Crystal & Method & Remark & Threshold voltage shift ΔV_th [V] \\
\hline
stack with a mixed oxide of magnesium (75%) and lead (25%) between amorphous SiO2 and amorphous HfO2 & ML-r2SCAN meta-GGA & a learned potential made the glass; this method failed a lab check; the HfO2 is largely crystalline & -0.549 \\